Surrogate-model predictions

{"compound": "Pa-3 PdSb2(100)/Fm-3m Th(100)", "method": "surrogate r2SCAN+rVV10", "ideal work of separation (W_sep) [J/m^2]": 2.37}